Rough figures, taken from calculations and perturbed at random.

For phosphorus substituting for silicon (P_Si) in hafnon (hafnium(IV) silicate), the (1+/1-) level relative to the valence band maximum expected from approximate r²SCAN is 4.58 eV.
Evaluating the valence-band edge of the first layer above that of the second layer for Si0.875Sn0.125/Si0.65625Ge0.34375 on Si0.75Ge0.25(001) with approximate HSE06+SOC gives 0.07 eV.
Within approximate r2SCAN+rVV10, the separation work for monoclinic Lu₂WO₆(001) on top of monoclinic ZrS₃(001) comes to about 0.2 J m-2.
The segregation energy per point defect that approximate r2SCAN (Ansatz, on a learned potential's structure, mesh ang: 32) assigns to a Σ17(530) grain boundary in Cu with substitutional S at the loose site is about -0.5 eV.
When Zn_Al, Zn_Ga or Zn_In at the In₀.₅Al₀.₅P/In₀.₅Ga₀.₅P(001) interface (areal density 1.55 × 10¹⁴ cm⁻²) is treated with approximate r²SCAN, the segregation energy from bulk In₀.₅Ga₀.₅P is 0.04 eV.
The table lists the approximate r²SCAN W_sep (unrelaxed) for a Lu electrode on amorphous Al₂O₃ (remark: a learned potential made the glass) as 4.9 J m-2.
In approximate r²SCAN, the E_mig for 3D diffusion associated with Si migration by the interstitial mechanism in Y3Al5O12 (Ia-3d, garnet, charge +2) (remark: 1 of the search's elastic bands or relaxations gave no result, which could hide a lower path; In r2SCAN a form with the displaced host atom further from the guest, or the host further rearranged, lies up to 0.4 eV below the lowest compact form) is about 1.1 eV.
As for P42/mnm GeO2(110) on F-43m GaSb(110), the conduction-band edge of the film above that of the substrate with approximate r2SCAN+rVV10 with HSE06 band edges comes out at about 0.0 eV.
Result for As for Si in plane 2 (site 1, with 1 Ti and 4 Si as neighbours) at a contact of amorphous Ti0.50Si0.50 on Si, sample 7, approximate r2SCAN (VASP, relaxed) level, change in n-type Schottky barrier height: -0.22 eV.
We report the approximate r2SCAN with HSE06 band edges EF − Ev at the interface for an AuAl₂/AlGaN₂(0001̄) Schottky contact (remark: this method failed its lab check) as about 1.93 eV.
With approximate r²SCAN, the (0/2-) level relative to the valence band maximum for Si on Hf's site next to a vacancy of Hf in HfO2 (Pca21) (remark: the host may rearrange around Si_Hf–v_Hf(0); the host may rearrange around Si_Hf–v_Hf(-2)) is 1.1 eV.
We consider Te replacing P at the interface between In₀.₅Al₀.₅P and the In₀.₅Ga₀.₅P(001) substrate (areal density 1.55 × 10¹⁴ cm⁻²), for which the approximate HSE segregation energy from bulk In₀.₅Al₀.₅P is -0.11 eV.
This section concerns the silicon–zinc complex (Si_Ga–Zn_Ga) in indium gallium zinc oxide (No. 10, atomically ordered alloy), whose (1+/0) level relative to the valence band maximum in approximate r²SCAN is 0.25 eV.
The E_bind for (N_O–Vac_O)³⁺ from N_O¹⁺ + Vac_O²⁺ (energy released on pairing) for N on O's site next to a vacancy of O in rhombohedral LaAlO3 (R-3c), according to approximate r²SCAN, is -0.1 eV.
Modelling the lithium–zinc complex (Li_Ga–Zn_Ga) in beta-gallia (No. 12) with approximate PBE0, one finds that the (1-/2-) level relative to the valence band maximum is 2.7 eV.
For reference, the approximate HSE E_bind for Fermi level at the valence band maximum (energy released on pairing) for the antimony–vacancy complex (Sb_Ge–Vac_Ge) in germanium is 0.9 eV.
Within the approximate r²SCAN approximation, the solute energy within In₀.₅Al₀.₅P referenced to that within In₀.₅Ga₀.₅P for S replacing P at the interface between In₀.₅Al₀.₅P and the In₀.₅Ga₀.₅P(001) substrate (areal density 1.55 × 10¹⁴ cm⁻²) takes the value about 0.15 eV.
This section concerns the indium interstitial at site 3 (3 Ti and 8 Si neighbours) in an amorphous Ti₀.₅₀Si₀.₅₀ contact layer on silicon (sample 25), whose segregation energy with respect to a bulk site in approximate r2SCAN (VASP, relaxed, spin orbit: False) is about -1.74 eV.
